Estimated by a model fitted to DFT

Formula	Functional	Remark	Ideal work of separation (W_sep) [J/m2]
LaTe(100) grown on KZnF3(100)	ML-estimated r²SCAN+rVV10	this method failed a lab check: work of separation	0.8